Approximate values from a learned model for possibly hypothetical materials (not simulated directly):

We ran ML-r²SCAN on the crystalline W<sub>3</sub>AlN<sub>4</sub>–a-HfO<sub>2</sub> interface (remark: a learned potential made the glass) and found that its unrelaxed W<sub>sep</sub> is 2.11 J/m^2.